Estimated by a model fitted to DFT

| compound | space group | system | theory | remark | result |
|---|---|---|---|---|---|
| wurtzite AlN | P63mc | complex of silicon on the aluminum site and tin at an aluminum site | ML-predicted HSE06 | shallow levels aren't counted | charge transition level (0/-2) below the conduction band minimum 0.18 eV |
| m-HfO2 | - | nearest-neighbour pair of the H interstitial and the Te_O substitutional defect | estimated HSE06 | - | defect-pair binding energy for Te_O(0) + H_i(-1) → Te_O–H_i(-1) 0.54 eV |
| alpha-Al2O3 | R-3c | Na on the Al sublattice next to the V_O defect | ML-predicted HSE06 | - | binding energy, neutral complex from neutral partners 7.97 eV |
| rutile TiO2 | - | Mg at a site normally held by Ti in the first coordination shell of the Fe_Ti substitutional defect | surrogate HSE06 | - | E_B (neutral) 0.61 eV |
| β-SiC | - | N_C substitution paired with an extra, interstitial cobalt atom | ML-predicted HSE06 | - | pair binding energy (N_C(+1) + Co_i(+1) → N_C–Co_i(+2)) -0.58 eV |
| α-quartz SiO2 | - | B on Si's site next to interstitial O | ML-predicted HSE06 | - | association energy for B_Si(0) + O_i(0) → B_Si–O_i(0) 1.99 eV |
| α-Ge | - | interstitial O beside a S atom occupying a Ge site | ML-HSE06 | - | fixed-charge binding energy (q = +1) 0.47 eV |
| B4 ZnO | - | Sn_Zn-Fe_i complex | ML-predicted HSE06 | - | neutral complex dissociation energy 0.54 eV |
| wurtzite BeO | P63mc | Ag on Be's site next to Sc on Be's site | ML-predicted HSE06 | shallow levels aren't counted | E(0/-2) − E_VBM 8.12 eV |
| bulk 2H-MoS2 | - | Re_Mo substitutional defect and substitutional W on the Mo site on neighbouring sites | estimated HSE06 | - | defect-pair binding energy for Re_Mo(0) + W_Mo(0) → Re_Mo–W_Mo(0) -0.17 eV |
| zinc-blende ZnTe | - | Mo on Zn's site next to P on Zn's site | ML-HSE06 | shallow levels aren't counted | CBM-referenced depth of ε(+1/-1) 1.07 eV |
| monoclinic ZrO2 | - | As on O's site next to interstitial Ni | ML-estimated HSE06 | shallow levels aren't counted | ε(+2/+1) above the valence band maximum 2.15 eV |